Estimates, from a fitted model

ML-estimated temperature of fusion [kelvin]:
Zr₆N₅: 2800
Dy₃Ga₂ (No. 136): 1500
rubidium calcium chloride: 1000
Br₃OV: 390
Rb3TbCl6 (Fm-3m): 1100
HgHICl₂: 370
Al₁₆H₁₇: 670
GaAsPbS₄: 940
Lu2In9Sb3H2O23: 1700
Mg2PdO4: 1800
K₂CuSn₅O₁₂: 1600
Rb₈CeO₆: 1100
Tl₂Pb(SbSe₃)₂: 760
EuNi₃: 1500
CaAsF₇: 640
Br8CoHgRb4: 670
I₆LaLi₃: 800
GaCu: 760
CsZn₅F₁₁: 1100
Sn6PdSe4S9: 930
H₁₀Ag₅S₂Cs₂O₄F₆ (No. 14): 530
Ruddlesden-Popper Ba₄Pb₃O₁₀: 1600
BiAsS₄: 840
TmSc: 1700
Sr4P3: 1800
AgCuAl₂O₄: 1800
GeClF: 400
CsZnSbS₇W₂: 1100
MgSb: 1000
LiTaMoO6: 1500
GeH₂O₃: 700
MgMo₂S₂Br₁₀: 530